Surrogate-model predictions

Formula  Functional  Work of separation [J/m²]
FeNi3(111) (Pm-3m) on an YZn(111) (Pm-3m) substrate  ML-estimated r2SCAN+rVV10  3.3
TaN(10-11) (P-6m2) on a SrGa4(101) (I4/mmm) substrate  ML-estimated r2SCAN+rVV10  2.9